However they are worded, all statements below give machine-learned estimates of the named method's results, not calculations or measurements. Some random noise has been added.

The estimated r²SCAN work of separation after relaxation for the Ag(111)/baddeleyite-structured ZrO2(-111) junction incorporating an amount of B equivalent to 0.28 ML (remark: not checked against measurements) is 0.50 J/m^2.
The estimated r²SCAN prediction for the bulk-to-interface transfer energy (dopant energy at the best interface site minus that in the semiconductor) of an interstitial Zn atom at the junction of Ca (fcc) and Si(100) (remark: an idealized interface) is -2.5 eV.
The defect-pair binding energy that estimated HSE assigns to an added Ru atom on top of the layer directly beside Zn at a site normally held by W in WS2 monolayer (remark: all defects neutral) is 4.0 eV.
Estimated r²SCAN interfacial work of separation (both surfaces relaxed, impurity retained by the one that binds it more strongly) for Zr(0001)/AlF3(11-20) with 5.8e14 atoms/cm² of Mn between film and substrate (remark: not checked against measurements): 0.7 J/m^2.
System: Ge on Si's site next to Ni on Si's site in diamond cubic Si (Fd-3m); functional: estimated HSE; binding energy for neutral defects (> 0 is attractive): -0.58 eV.
For reference, the estimated HSE stepwise interstitial binding energy for diamond-cubic Ge (Fd-3m) containing a single Ti interstitial attached to a dopant-vacancy complex of composition Te3V (remark: all defects neutral) is 1.5 eV.
Method: estimated r²SCAN; property: work of separation (relaxed separated slabs minus the joined interface, per unit area, with the impurity on its preferred side); structure: a layer of Ag(111) on a substrate of Mo-terminated Mo2B(001) with Ti at a dose of 1.4e15 cm^-2 sandwiched between them (remark: not checked against measurements); value: 2.8 J/m^2.
Estimated HSE binding energy (positive if they attract) (between neutral defects) for the nickel-yttrium pair (Ni_{i}–Y_{Ge}) in zinc-blende Si0.5Ge0.5 (#216, an ordered alloy): 1.9 eV.
Result for Li(110) on B-terminated TiB2(0001) with O at a dose of 1.3e15 cm^-2 where the two meet (remark: not checked against measurements), estimated r²SCAN level, relaxed work of separation: 0.85 J/m^2.
The work of adhesion (energy per area to part the interface into relaxed surfaces, leaving the impurity where the energy is lower) for an overlayer of Ga(010) on W2C(111) with 1.29 ML of Mn at the buried interface (remark: this method has passed no lab check, and failed one on pairs that react), according to estimated r2SCAN+rVV10, is 4.5 J/m^2.
Result for the Al(111)/MoSi2(101) interface with S at an areal density of 4.9 nm^-2 (remark: not checked against measurements), estimated r²SCAN level, work of separation (relaxed, with the impurity staying on whichever surface gives the lower energy): 0.7 J/m^2.
The estimated r²SCAN functional places the interfacial work of separation for the Ga(010)/CoSi(001) boundary decorated with F at a dose of 6.3e14 cm^-2 (remark: not checked against measurements) at about 1.5 J/m^2.
Modelling the TiN(001)/La-terminated La2SiO5(010) junction incorporating H impurities at 1.4e15 cm⁻² (remark: this method failed a lab check: a work of adhesion's change between two substrates) with estimated r2SCAN+rVV10, one finds that the work of separation (relaxed, with the impurity staying on whichever surface gives the lower energy) is about 0.9 J/m^2.
Q: What is the estimated HSE neutral-interstitial binding energy for the Ti_i defect attached to a dopant-vacancy complex of composition Ga4V in diamond cubic Si (Fd-3m)? A: 1.94 eV.
Estimated r²SCAN | MoO2(100) coated with Pd(001), with an amount of O equivalent to 1/3 ML at the boundary (remark: not checked against measurements) | relaxed work of adhesion | 0.86 J/m^2
In estimated HSE, the complex binding energy for neutral pair from neutral constituents (energy cost of separating the pair) associated with the (Pt_Ge + Sb_Ge) complex in zinc-blende Si0.5Ge0.5 (an ordered alloy) is 1.2 eV.
The estimated HSE binding energy of the complex for neutral pair from neutral constituents (energy cost of separating the pair) for interstitial Li next to interstitial S in β-Ga2O3 (C2/m) is 2.12 eV.
